Rough figures, taken from calculations and perturbed at random

Q: What does approximate HSE06 hybrid DFT give for the complex formed by antisite C on the Si sublattice and a Si vacancy in 4H-SiC (#186) (remark: C_Si–v_Si can rearrange into a lower defect; v_Si can rearrange into a lower defect)?
A: The association energy for (C_{Si}–V_{Si})^-3 from C_{Si}^0 + V_{Si}^-3 (energy released on pairing) is 0.26 eV.

Q: What does approximate HSE06 hybrid DFT give for the complex formed by C at the B position and H in an interstitial position in cubic BN (#216)?
A: The association energy for (C_{B}–H_{i})^0 from C_{B}^+1 + H_{i}^-1 (energy released on pairing) is 3.07 eV.

Task: estimate the approximate HSE06 hybrid DFT result for the complex formed by F at the O position and a Ga vacancy in beta-Ga2O3 (remark: the host may rearrange around v_Ga(-2); v_Ga can rearrange into a lower defect).
Answer: association energy for (F_{O}–V_{Ga})^-1 from F_{O}^+1 + V_{Ga}^-2 (energy released on pairing) 1.68 eV

Task: estimate the approximate HSE06 hybrid DFT result for the complex formed by Zr at the Hf position and a Hf vacancy in polar orthorhombic HfO2 (#29) (remark: Zr_Hf–v_Hf(-4) may not be converged; Zr_Hf–v_Hf can rearrange into a lower defect; v_Hf(-4) may not be converged; v_Hf can rearrange into a lower defect).
Answer: association energy for (Zr_{Hf}–V_{Hf})^-4 from Zr_{Hf}^0 + V_{Hf}^-4 (energy released on pairing) 0.07 eV